Approximate values from a learned model for materials that may not exist:

Formula  Space group  Functional  Adsorption energy of O by HSE06+D4 [eV]
PbSmTa (10-12)  P6$_{3}$mc, No. 186  an ML model of the study of adsorption in HSE06+D4 (starting from r2SCAN's structures)  -3.16